Machine-learning estimates for known or invented materials (not calculations)

Formula, Symmetry, Theory, Result
tetragonal Al4N5, No. 87, "ML-r²SCAN, quasi-harmonic to first order", direction-averaged linear expansion coefficient αL(300 K) computed with the r2SCAN functional 6.6 ppm/°C
monoclinic La5Te7, No. 12, "ML-r²SCAN, quasi-harmonic to first order", direction-averaged linear expansion coefficient αL(300 K) computed with the r2SCAN functional 11.9 ppm/°C
ZnSi2O5, C2221, "ML-r²SCAN, quasi-harmonic to first order", direction-averaged linear expansion coefficient αL(300 K) computed with the r2SCAN functional 3.2 ppm/°C
cubic RhCoFe2, No. 229, ML-r²SCAN, direction-averaged coefficient of linear thermal expansion (CLTE) at 300 K 9.1 ppm/°C
Na2Li5Ga3Si10, I-43m, ML-r²SCAN, direction-averaged coefficient of linear thermal expansion (CLTE) at 300 K 15.8 ppm/°C
Sc3AuN, R-3c, "ML-r²SCAN, quasi-harmonic to first order", direction-averaged linear expansion coefficient αL(300 K) computed with the r2SCAN functional 8.9 ppm/°C
orthorhombic SnMnAsP, No. 24, "ML-r²SCAN, quasi-harmonic to first order", direction-averaged linear expansion coefficient αL(300 K) computed with the r2SCAN functional 5.2 ppm/°C
cubic Ta3HfN4, No. 221, "ML-r²SCAN, quasi-harmonic to first order", direction-averaged linear expansion coefficient αL(300 K) computed with the r2SCAN functional 8.1 ppm/°C
Ti4SiO3, P63/mmc, "ML-r²SCAN, quasi-harmonic to first order", direction-averaged linear expansion coefficient αL(300 K) computed with the r2SCAN functional 8.8 ppm/°C
Cr(SH)S, Pnma, "ML-r²SCAN+rVV10, quasi-harmonic to first order", direction-averaged linear expansion coefficient αL(300 K) computed with the r2SCAN functional 10.1 ppm/°C
tetragonal ordered ZnTe0.2Se0.8, No. 82, ML-r²SCAN, direction-averaged coefficient of linear thermal expansion (CLTE) at 300 K 8.2 ppm/°C
tetragonal CdBe3Po4, No. 121, "ML-r²SCAN+rVV10, quasi-harmonic to first order", direction-averaged linear expansion coefficient αL(300 K) computed with the r2SCAN functional 8.9 ppm/°C